Calculated results with some random noise added

4H-silicon carbide, Ti on the Si site adjacent to a vacancy on the C sublattice (Ti(Si)–V(C)) by approximate DFT-HSE06 -> binding energy (positive if they attract) (Ti_Si(0) + v_C(-1) → Ti_Si–v_C(-1)) 2.99 eV